Neural-network predictions:

FeTi(BO₃)₂ [R3̄] by ML-r2SCAN+U shifted to the HSE06 gap -> direct absorption at 589 nm 0.0 per μm
Rb₄AgAuSi₂ [C2/m] by ML-r2SCAN+rVV10 shifted to the HSE06 gap -> direct absorption at 589 nm 20.8 per μm
Sr7Li2Tl7Ag11Te24 [Pc] by ML-r2SCAN+rVV10 shifted to the HSE06 gap -> direct absorption at 589 nm 21.7 per μm
Sr2Sn(BO3)F5 [P1] by ML-r2SCAN+U shifted to the HSE06 gap -> direct absorption at 589 nm 0.0 per μm
Ba₂MnNO₆ [P2₁/c] by ML-r2SCAN+U shifted to the HSE06 gap -> direct absorption at 589 nm 0.0 per μm
Li₂₄At₄Br₅Cl₁₅ [P3m1] by ML-r2SCAN shifted to the HSE06 gap + spin-orbit coupling -> direct absorption at 589 nm 0.0 per μm
KAgMnO₂ [C2/m] by ML-r2SCAN+U shifted to the HSE06 gap -> direct absorption at 589 nm 1.3 per μm
RhPS [P2₁3] by ML-r2SCAN shifted to the HSE06 gap -> direct absorption at 589 nm 0.0 per μm
CaPbF₄ [P4/mmm] by ML-r2SCAN shifted to the HSE06 gap + spin-orbit coupling -> direct absorption at 589 nm 0.0 per μm
HgH₂SCl₂ [Cmc2₁] by ML-r2SCAN+rVV10 shifted to the HSE06 gap -> direct absorption at 589 nm 0.0 per μm
KLiNb₂Br₁₂ [C2/c] by ML-r2SCAN+rVV10 shifted to the HSE06 gap -> direct absorption at 589 nm 0.1 per μm
C7H17NO7S [P-1] by ML-r2SCAN+rVV10 shifted to the HSE06 gap -> direct absorption at 589 nm 0.0 per μm